Properties predicted by machine learning for real and hypothetical materials (not simulated directly):

ML-DFT-r2SCAN gives SbScO4 (space group P-4) a total integrated IR intensity of 5721 km/mol.